Formula, Space group, System, Functional, Remark, Result
Ca3SF5, C2/m, -, ML-HSE, -, electronic part of the relative permittivity (εel) 2.5
Os3 Ta1, "Fm-3m, cubic", "Os diffusion via vacancies, path: the easiest", ML-r²SCAN on a learned potential's paths, -, diffusion barrier 2.3 eV
amorphous La32Ag2Hf66, -, -, ML-r²SCAN with HSE06's shift, a learned potential made the glass; this method failed a lab check, estimated E_Tauc 2.4 eV
tetragonal ZrAl3(001) on tetragonal ZnSiAs2(100), -, -, ML-r²SCAN+rVV10 with HSE06 band edges, this method failed a lab check, Schottky barrier to the conduction band 1.2 eV
CoTi electrode on HfO2, -, -, ML-r²SCAN, a learned potential made the glass, rigid work of separation 3.4 J/m²
Au2Pd2O5, P42/m, -, ML-r²SCAN, without LO-TO splitting, top zone-centre optical mode 636 cm⁻¹
Cr2 Mo15 Si2 Th1 Ti1, "P4/nmm, tetragonal", (001) surface, ML-r²SCAN, -, electron work function 2.9 eV
amorphous Si87Zr13 oxynitride with 81% N, -, -, ML-r²SCAN+rVV10, a learned potential made the glass, ΔE_form -1.5 eV atom⁻¹
Al1 B1 Rh1 Tb1 Ti1, "Cmm2, orthorhombic", -, ML-r²SCAN, -, K0 129 GPa
Pt2In2O7, C2/m, (20-1) surface, ML-r²SCAN, -, E_vac − E_VBM 6.4 eV
amorphous In36Zn29N21Si14 oxide, -, -, ML-r²SCAN+rVV10, a learned potential made the glass, ΔE_form -1.9 eV atom⁻¹
Bi13 O20, "P23, cubic", "point defect V(O)⁰, O-rich conditions", ML-r²SCAN, -, E_f 0.5 eV
CaNiBiGa, P63mc, -, ML-r²SCAN, -, estimated energy gap 0.0 eV
Mg1 Ni1 Se2, "I-42d, tetragonal", point defect F(Se), ML-r²SCAN with HSE06 band edges, further charges may be stable, E(0/+) - E_VBM 1.0 eV
monolayer HfSe2 on Hf(0001), -, -, ML-r²SCAN+rVV10, -, unrelaxed W_sep 2.0 J/m²
Ba10As2S7, P21/c, (10-1) surface, ML-r²SCAN, -, E_vac − E_VBM 3.0 eV